# Values estimated by a neural network for known or invented materials

crystal  functional  interface energy [J/m2]
LaRh3 contact on Ge(110)  ML-r2SCAN  -0.69